Rough figures, taken from calculations and perturbed at random

approximate HSE06 predicts that the (Al<sub>Sc</sub> + Zr<sub>Sc</sub>) complex in cubic scandium oxide has a complex binding energy (Fermi level in the middle of the gap, positive if bound) of -0.35 eV.

approximate HSE06 predicts that the (N<sub>Te</sub> + P<sub>Te</sub>) complex in ZnTe (zinc telluride) (remark: the host may rearrange around N_Te–P_Te(+2)) has a (2+/2-) level relative to the valence band maximum of 0.16 eV.

approximate HSE06 predicts that the (C<sub>O</sub> + W<sub>In</sub>) complex in c-indium oxide (remark: C_O–W_In(+6) has rearranged away from the named sites; the host may rearrange around C_O–W_In(+6); C_O–W_In(+6) may not be converged; the host may rearrange around C_O(+4); a level of C_O–W_In may be missing) has a complex binding energy (C<sub>O</sub><sup>••••</sup> + W<sub>In</sub><sup>•••</sup> + e⁻ ⇌ (C<sub>O</sub>-W<sub>In</sub>)<sup>••••••</sup>, positive if bound) of -2.43 eV.

approximate HSE06 gives the (V<sub>Ga</sub> + H<sub>i</sub>) complex in GaP (gallium phosphide) (remark: v_Ga can rearrange into a lower defect) a complex binding energy (V<sub>Ga</sub>′ + H<sub>i</sub><sup>•</sup> ⇌ (V<sub>Ga</sub>-H<sub>i</sub>)<sup>×</sup>, positive if bound) of 2.02 eV.

approximate HSE06 gives F on O's site next to a vacancy of O in hexagonal La2O3 [P-3m1] a complex binding energy (F<sub>O</sub><sup>•</sup> + V<sub>O</sub><sup>••</sup> ⇌ (F<sub>O</sub>-V<sub>O</sub>)<sup>•••</sup>, positive if bound) of -0.71 eV.

approximate HSE06 predicts that Fe on Ga's site next to a vacancy of Ga in wurtzite GaN [P63mc] has a (0/1-) level relative to the valence band maximum of 1.35 eV.

approximate HSE06 gives the (Be<sub>Al</sub> + Ca<sub>Al</sub>) complex in AlN (aluminum nitride) (remark: the host may rearrange around Be_Al–Ca_Al(+2); the host may rearrange around Be_Al–Ca_Al(+1)) a (2+/1+) level's depth below the conduction band minimum of 5.56 eV.

approximate HSE06 predicts that F on O's site next to Li on Ga's site in β-Ga2O3 [C2/m] has a complex binding energy (Fermi level at the conduction band minimum, positive if bound) of 1.44 eV.

approximate HSE06 gives the (Sc<sub>Hf</sub> + Y<sub>Zr</sub>) complex in HfZrO<sub>4</sub> (HZO) [Pc] (chemically ordered alloy) a (0/2-) level relative to the valence band maximum of 0.82 eV.

approximate HSE06 predicts that the (N<sub>Si</sub> + Ni<sub>i</sub>) complex in Si (silicon) (remark: the host may rearrange around N_Si–Ni_i(-1)) has a complex binding energy (N<sub>Si</sub>′ + Ni<sub>i</sub><sup>×</sup> ⇌ (N<sub>Si</sub>-Ni<sub>i</sub>)′, positive if bound) of 0.68 eV.

approximate HSE06 gives the (C<sub>O</sub> + Cu<sub>i</sub>) complex in monoclinic hafnium oxide (remark: C_O–Cu_i(+5) may not be converged; a level of C_O–Cu_i may be missing) a complex binding energy (C<sub>O</sub><sup>••••</sup> + Cu<sub>i</sub><sup>•</sup> ⇌ (C<sub>O</sub>-Cu<sub>i</sub>)<sup>•••••</sup>, positive if bound) of 0.31 eV.

approximate r²SCAN gives vacancy-assisted diffusion of substitutional silicon on boron sites in zinc-blende boron nitride (charge state -2) an E<sub>mig</sub> for 3D diffusion of 3.84 eV.

approximate HSE06 gives As on Ge's site next to As on Ge's site in rutile GeO2 [P42/mnm] a (2+/0) level relative to the valence band maximum of 3.06 eV.

approximate HSE06 gives the (Ca<sub>Al</sub> + Si<sub>Al</sub>) complex in alpha-alumina [R-3c] a complex binding energy (Ca<sub>Al</sub><sup>•</sup> + Si<sub>Al</sub><sup>•</sup> ⇌ (Ca<sub>Al</sub>-Si<sub>Al</sub>)<sup>••</sup>, positive if bound) of 0.12 eV.

approximate HSE06 predicts that Al on Si's site next to Ti on Hf's site in HfSiO4 [I41/amd] has a (1+/0) level relative to the valence band maximum of 0.42 eV.

approximate HSE06 predicts that the (Al<sub>Si</sub> + H<sub>i</sub>) complex in quartz (silica) [P3<sub>2</sub>21] has a complex binding energy (Al<sub>Si</sub><sup>×</sup> + H<sub>i</sub><sup>•</sup> ⇌ (Al<sub>Si</sub>-H<sub>i</sub>)<sup>•</sup>, positive if bound) of 0.7 eV.